Surrogate-model predictions

crystal, system, theory, remark, result
theta-Al2O3, Se dopant on an O site complexed with vanadium at an interstitial site, surrogate HSE, shallow levels aren't counted, (2+/3+) thermodynamic transition level above the valence band edge 0.59 eV
monoclinic HfO2, nearest-neighbor pair of a Ni atom at an interstitial site and a C atom occupying a Hf site, ML-predicted HSE06, -, binding energy of the neutral pair 2.2 eV